Machine-learning estimates, not calculations

crystal  space group  system  functional  result
alpha-quartz GeO2  P3121  nearest-neighbor pair of a Ge_i interstitial and In replacing a Ge atom  ML-HSE06  reaction energy gain for In_Ge(-1) + Ge_i(0) → In_Ge–Ge_i(-1) 0.58 eV
4H-silicon carbide  P6_3mc  pair made of vanadium incorporated on the Si sublattice and Be incorporated on the Si sublattice  estimated DFT-HSE06  pairing energy (Be_Si⁻¹ + vanadium_Si⁺¹ → (Be_Si-vanadium_Si)⁰, positive = bound) 0.72 eV
polar orthorhombic HfO2  -  substitutional Si on the Hf site adjacent to substitutional Fe on the Hf site  ML-predicted HSE06  charge-neutral pair binding energy 0.38 eV
monoclinic Ga2O3  -  oxygen substituting for gallium next to an oxygen atom occupying a gallium site  estimated HSE06  binding energy associated with O_Ga(+1) + O_Ga(+1) → O_Ga–O_Ga(+2) 1.3 eV